| compound | space group | method | Young's modulus [GPa] |
|---|---|---|---|
| Y$_9$Zn$_2$In$_2$Ge$_4$Mo$_4$ | Cm | ML-r²SCAN | 118 |
| Co4O3 | P2/m | ML-r²SCAN | 173 |
| Sc$_{10}$In$_3$Se$_8$S$_3$ | P6$_3$/mmc | ML-r²SCAN | 104 |
| Th2O | Pnnm | ML-r²SCAN | 119 |
| Mg10PtBi4 | I4/m | ML-r2SCAN+rVV10 | 56 |
| LiGaB$_4$C$_4$ | C2/m | ML-r²SCAN | 234 |
| La$_{16}$MnNi$_8$Bi$_9$Se$_8$ | Cc | ML-r2SCAN+rVV10 | 86 |
| Sr11GeS12 | Cm | ML-GGA-PBEsol | 75 |
| CoPd$_6$Sn | Imm2 | ML-GGA-PBEsol | 145 |
| Ba6Sr6AlGaAu2 | P-31c | ML-r²SCAN | 20 |
| RhY | P213 | ML-r²SCAN | 90 |
| CoZn2In | Cmmm | ML-r²SCAN | 120 |